{"formula": "Ca3Au contact to AlGaN2(10-10)", "xc": "ML-r²SCAN with HSE06 band edges", "remark": "this method failed a lab check", "electron injection barrier [eV]": 2.01}
{"formula": "YSn3Tm4", "sg": "Pm-3n", "xc": "ML-r²SCAN", "shear modulus [GPa]": 37.4}
{"formula": "Mg3P2O8(011) [P21/c] on top of Si(110) [Fd-3m]", "xc": "ML-r²SCAN+rVV10 with HSE06 band edges", "band offset VBM(Mg3P2O8) − VBM(Si) [eV]": -4.10}
{"formula": "As2Se2S", "sg": "C2/m", "case": "point defect N_As", "xc": "ML-r²SCAN+rVV10 with HSE06 band edges", "remark": "further charges may be stable", "(0/−) charge transition level above the VBM [eV]": 0.51}
{"formula": "FeOF", "sg": "Cmcm", "case": "(010) surface, from the bulk band edges", "xc": "ML-r²SCAN+U", "ionization potential (IP) [eV]": 8.09}
{"formula": "SrCaBN2F", "sg": "Pnma", "xc": "ML-r²SCAN", "hole effective mass [m0]": 1.43}
{"formula": "KBaPdTaO6", "sg": "F-43m", "xc": "ML-r²SCAN", "ε_∞ (r2SCAN)": 7.76}
{"formula": "AgSn3Te4", "sg": "P2/c", "xc": "ML-r²SCAN+rVV10", "Drude plasma frequency [eV]": 3.26}